# Learned estimates of DFT results for possibly hypothetical materials (not simulated directly)

ML-r2SCAN with HSE06's shift predicts that amorphous Hf76Al24 oxide (remark: a learned potential made the glass; this method failed a lab check) has a predicted Tauc gap of 5.58 eV.

ML-r²SCAN gives orthorhombic HfNiRhPd intermetallic in No. 47 a bulk modulus of 208 GPa.

ML-r2SCAN+rVV10 gives the Cu3Au(111)/1L-ZrSe3 junction a unrelaxed work of separation of 1.33 J/m².

ML-r2SCAN with HSE06 band edges gives the YIr2/CdZnTe2(110) contact (remark: this method failed a lab check) an electron barrier of 0.34 eV.

ML-r²SCAN predicts that the La–Hf exchange defect in trigonal lanthanum hafnium nitride (La2HfN3) in No. 164 (charge: 0) has an energy to exchange two nearby atoms of 0.36 eV.

ML-r²SCAN gives the (102) surface of Ti6GaSb in Amm2 a work function of 3.84 eV.

ML-r²SCAN gives tetragonal silver zinc chromium telluride (AgZn2CrTe4) in No. 121 a bulk modulus of 47.5 GPa.

ML-r2SCAN+rVV10 with HSE06 band edges predicts that a film of Ag(001) on YAlO3(010) has an electron barrier of 4.17 eV.

ML-r2SCAN+rVV10 predicts that the Hg–Se exchange defect in orthorhombic mercury zinc selenide (HgZnSe2) in No. 72 (charge: 0) has an energy to exchange two nearby atoms of 2.63 eV.

ML-DD-RSH-CAM gives a substitutional molybdenum impurity at the arsenic site in tetragonal InAsS4 in No. 82 (remark: further charges may be stable) a transition level above valence band (0/-1) of 2.55 eV.

ML-r2SCAN+rVV10 predicts that the Ta2Se/1L-ZrSe2 junction has a unrelaxed work of separation of 0.41 J/m².

an ML model of a dielectric-dependent hybrid + SOC predicts that the β-(Al0.375Ga0.625)2O3–β-(Al0.75In0.25)2O3 heterointerface on β-AlGaO3(001) (remark: this method failed a lab check) has a hole barrier from the first layer into the second of 0.10 eV.

ML-r2SCAN+rVV10 with HSE06 band edges gives a film of Co(0001) on α-silicon nitride-type Si3N4(10−10) an electron barrier of 3.98 eV.

ML-r2SCAN+rVV10 with HSE06 band edges predicts that Mn on Ag's site in MgAg2SiTe4 in I222 (remark: further charges may be stable) has a transition level above valence band (+1/0) of 0.81 eV.

ML-r2SCAN with HSE06 band edges gives a missing tellurium atom in monoclinic CuBSeTe in No. 9 (remark: further charges may be stable) a transition level above valence band (0/-1) of 0.62 eV.

ML-r²SCAN gives monoclinic TiNb intermetallic in No. 11 a plasma frequency of 3.58 eV.

ML-r²SCAN gives amorphous Co61B20Ta7Cr12 (remark: a learned potential made the glass) a density of 9.06 g/cm³.

ML-HSE predicts that a-Mg–Ge–La–O–N (24.1 at.% Mg, 13.6 at.% Ge, 6.1 at.% La, 47.1 at.% O and 9 at.% N) (remark: a learned potential made the glass) has a predicted gap with tail states of 3.90 eV.

ML-HSE06 + SOC predicts that the Ge–GaAsP (P content 12.5%) heterointerface on Si(001) (remark: this method failed a lab check) has a hole barrier from the first layer into the second of 0.66 eV.

an ML model of the study of adsorption in HSE06 (starting from r2SCAN+rVV10's structures) gives orthorhombic Al6SiPb3(0 1 3) in No. 38 an adsorption energy of O by HSE06 of -1.52 eV.

ML-r²SCAN gives tetragonal Ni3Pt13 intermetallic in No. 115 an energy of formation of -0.05 eV/atom.

ML-r2SCAN+rVV10 predicts that the RhTe2/1L-α-In2Se3 (tetrahedral In down) junction has a unrelaxed work of separation of 0.28 J/m².

ML-r²SCAN predicts that amorphous Lu46Si34K11Mg9 oxide (remark: a learned potential made the glass) has a static dielectric constant of 10.0.

ML-r2SCAN+rVV10 predicts that a film of Au(111) on LaInO3(010) (remark: this method failed a lab check) has a work of separation of 1.47 J/m².